# Estimates from a network trained on simulations for possibly hypothetical materials (not simulated directly)

Task: estimate the ML-r²SCAN+U result for Ra2InO3Cl (space group P4/nmm).
Answer: formation energy -2.54 eV per atom

Task: estimate the ML-r²SCAN with HSE06 band edges result for a Si-for-As substitution in Sr2Zn2As3 (space group C2/m) (remark: further charges may be stable).
Answer: transition level above valence band (0/-1) 0.06 eV